# Learned estimates of DFT results for real and hypothetical materials

ML-r2SCAN run on triclinic Sr₇La₇CdB₇Se₂₈S (031̄) [P1̄, no. 2], from the bulk band edges finished: valence band maximum below the vacuum level = 5.63 eV
ML-r²SCAN+rVV10 run on rhombohedral K₂Ge₂O₃ (0001) [R3̄m, no. 166] finished: valence band maximum below the vacuum level = 2.67 eV
ML-r²SCAN+rVV10 run on ZrO₂ (100) (polar orthorhombic hafnia type)–TiN (001) interface (remark: this method failed a lab check) finished: ideal work of separation = 1.64 J/m²
ML-r2SCAN run on amorphous Lu53Sb47 oxynitride with 25% N (remark: a learned potential made the glass) finished: static dielectric constant = 19.2
ML-DD-RSH-CAM run on trigonal BaSr₂Sb₂ [P3̄m1, no. 164], Srᵢ (remark: further charges may be stable) finished: (1+/0) donor level above the valence band = 2.06 eV
ML-r2SCAN run on amorphous Fe54B29Nb11Cr6 (remark: a learned potential made the glass; the modulus is about 15% above a fully relaxed glass's) finished: Young's modulus of elasticity = 190 GPa
ML-G0W0 with spin-orbit coupling run on tetragonal ThCuPtS₄ [I4₁/a, no. 88] finished: predicted electronic band gap = 1.24 eV
ML-r²SCAN+rVV10 with HSE06 band edges run on cubic LuRh₂ (100) contact to trigonal AlPO₄ (0001) (remark: this method failed a lab check) finished: Schottky barrier height for electrons = 2.43 eV